These calculated values have been blurred a little, so none is exact.

For the interfacial cleavage energy of a Cu$_{3}$Au(111)/LaScO$_{3}$(010) (orthorhombic perovskite type) stack (remark: this method failed a lab check: a work of adhesion's change between two substrates), approximate r2SCAN+rVV10 yields about 1.03 J/m2.
The approximate r2SCAN+rVV10 data give the work of separation (WoS) for P-421m BaSe3(001) on Fm-3m CsH(100) as about 0.7 J/m2.
The work of separation (WoS) obtained with approximate r2SCAN+rVV10 for TbAsO$_{4}$(100) on Hf$_{2}$N$_{2}$S(0001) is 1.69 J/m2.
Modelling TaC(100) on BP(100) (remark: this method failed a lab check: work of separation) with approximate r2SCAN+rVV10, one finds that the work of separation (WoS) is about 2.9 J/m2.
We consider an In(101)/ReB$_{2}$(10$\bar{1}$0) (rhenium diboride type) stack, for which the approximate r2SCAN+rVV10 interfacial cleavage energy is 2.1 J/m2.
For the work of separation (WoS) for rhombohedral InSe(0001) on Ar(111), the approximate r2SCAN+rVV10 value is about 0.3 J/m2.
Approximate r2SCAN+rVV10 puts the work of separation (WoS) for TiGe$_{2}$(010) on SnNb$_{2}$O$_{6}$(001) (remark: this method failed a lab check: work of separation) at about 0.9 J/m2.
Turning to F-43m NbFeSb(110) on F-43m BeS(110), the approximate r2SCAN+rVV10 work of separation (WoS) amounts to 1.11 J/m2.
The work of separation (WoS) for Ba$_{3}$P$_{14}$(10$\bar{1}$) on BaAgSb(10$\bar{1}$2), according to approximate r2SCAN+rVV10, is 0.4 J/m2.
Approximate r2SCAN+rVV10 predicts the work of separation (WoS) for Y$_{4}$C$_{5}$(110) on VNi$_{3}$(001) to be 3.69 J/m2.
The work of separation (WoS) for HfN(100) on TiAl$_{3}$(001), according to approximate r2SCAN+rVV10, is 2.21 J/m2.
